Predictions of a model fitted to DFT for known or invented materials.

Q: What does ML-HSE give for Ca2HgF6 in C2/m?
A: The estimated smallest same-k valence-to-conduction gap with SOC is 5.0 eV.

Task: estimate the ML-r²SCAN result for Na3Sc2RhO6 in C2/m.
Answer: highest LO frequency of the IR-active modes 648 1/cm